README: all listed values are machine-learned estimates of what the stated method would give and should not be cited as calculations or measurements. Some random noise has been added.

Turning to Ni (111) bonded to Y2SiO5 (-111) (X2 oxyorthosilicate type) with 0.62 ML of aluminum in between (remark: this method failed a lab check: a work of adhesion's change between two substrates), the ML-predicted r²SCAN+rVV10 work of separation amounts to about 1.2 J m-2.
The entry for the (S_{O}–Al_{i}) defect complex in cubic Y2O3 (Ia-3) records the ML-predicted DFT-HSE06 binding energy E_b (energy released on pairing) for neutral pair from neutral constituents as -0.10 eV.
[ML-predicted r²SCAN+rVV10] The film-substrate work of separation (including relaxation, with the impurity remaining on the surface where it is more stable) for Na (110) on SrF2 (111) (fluorite type) with 7.0 atoms of boron per square nanometre trapped beneath the film (remark: this method failed a lab check: a work of adhesion's change between two substrates) is about 0.3 J m-2.
Within the ML-predicted DFT-HSE06 approximation, the complex binding energy (neutral defects, isolated defects minus complex) for the Au-N pair (Au_i–N_i) in rutile titanium(IV) oxide takes the value 1.2 eV.
Q: What is the ML-predicted DFT-HSE06 Eb for neutral defects (energy released on pairing) for Li on the B site next to S on the As site in cubic boron monoarsenide (F-43m)? A: 2.7 eV.
As for a vacancy decorated with one N on adjacent substitutional sites in silicon-I with the hydrogen interstitial attached, the interstitial detachment energy (cost of moving the added interstitial far from the cluster, all species neutral) with ML-predicted DFT-HSE06 comes out at about 2.0 eV.
For the binding energy (positive if they attract) (between neutral defects) for the C–Au complex (C$_{i}$–Au$_{Hf}$) in o-HfO$_{2}$ (Pca2$_{1}$), the ML-predicted DFT-HSE06 value is 3.1 eV.
The ML-predicted DFT-HSE06 prediction for the E_bind (energy cost of separating the pair) for neutral pair from neutral constituents of the N_{P}–La_{Ga} center in zinc-blende gallium monophosphide is about 1.67 eV.
The ML-predicted r²SCAN+rVV10 relaxed work of separation (cost per unit area of detaching the film, with the impurity on the more favourable face) for the Fe (110)/NiGe (210) (MnP type) stack with hydrogen at 0.60 monolayer coverage between the layers (remark: this method has passed no lab check, and failed one on pairs that react) is 2.1 J m-2.
Modelling an overlayer of Ir (111) on LaPO4 (001) (monazite type) with hydrogen impurities at 1.2e15 cm⁻² at the buried interface (remark: this method failed a lab check: a work of adhesion's change between two substrates) with ML-predicted r²SCAN+rVV10, one finds that the work of adhesion (energy per area to part the interface into relaxed surfaces, leaving the impurity where the energy is lower) is 0.4 J m-2.
Question: For the LaB6 (relaxed from COD 2104747)/Si (111) interface with antimony on the Si sublattice (remark: an idealized interface), what is the segregation energy (energy change on moving the dopant from inside the semiconductor to its most stable interface site) in ML-predicted DFT-r2SCAN? Answer: about -1.1 eV.
Note that the ML-predicted r²SCAN+rVV10 relaxed separation work for CeO2 (111) (fluorite type) coated with Pt (111), with 2.2 hydrogen atoms per square nanometre at the boundary (remark: this method failed a lab check: a work of adhesion's change between two substrates) is 1.0 J m-2.
The value we adopt for the ML-predicted DFT-r2SCAN interfacial work of separation (both surfaces relaxed, impurity retained by the one that binds it more strongly) of the Au (111)/TiN (110) (rock salt type) interface with an amount of oxygen equivalent to 0.55 ML (remark: not checked against measurements) is 0.2 J m-2.
Checked the ML-predicted DFT-r2SCAN segregation energy (minimum dopant energy over interface sites minus its energy within the semiconductor) for the H_i defect where ReSi meets Si (111) (remark: an idealized interface) and got -1.4 eV.
Estimated interfacial work of separation (both surfaces relaxed, impurity retained by the one that binds it more strongly) for W (110) bonded to C-ended W2C (110) (ζ-Fe2N type) with an amount of boron equivalent to 2/3 ML in between (remark: this method has passed no lab check, and failed one on pairs that react) (ML-predicted r²SCAN+rVV10): 3.8 J m-2.
Q: What is the ML-predicted DFT-r2SCAN best-site segregation energy for carbon substituting for Si at the junction of Sb (arsenic type) and Si (111) (remark: an idealized interface)? A: 0.05 eV.
In the case of Os (0001) on Ni2Si (210) (Co2Si type) with 0.42 ML of oxygen between them (remark: not checked against measurements), the relaxed separation work from ML-predicted DFT-r2SCAN is 2.1 J m-2.
Using ML-predicted DFT-HSE06, we find that the total vacancy-dopant binding energy for a vacancy decorated with one In and three Se on adjacent substitutional sites in diamond cubic Si (Fd-3m) (remark: all defects neutral) is 9.10 eV.
